A silver-on-praseodymium substitution in orthorhombic praseodymium orthoborate was studied in ML-r2SCAN with HSE06 band edges (remark: further charges may be stable; 4f levels left out), where its (0/-1) CTL above the VBM equals 1.6 eV. Within ML-HSE06 hybrid DFT, Si on S's site in Ag2MgSiS4 [I-4] (remark: further charges may be stable) is found to have a (0/-1) CTL above the VBM of 1.8 eV.